Surrogate-model predictions

HfSiO4 (I41/amd), Be on Hf's site next to Si on Hf's site | ML-HSE06 (remark: shallow levels aren't counted) | double donor level (2+/1+) below E_c: 6.92 eV
monoclinic ZrO2 (P21/c), Ca on Zr's site next to interstitial O | ML-predicted HSE06 | E_b (energy released on pairing) for Ca_Zr[2-] + O_i[2-] -> (Ca_Zr–O_i)[4-]: -0.32 eV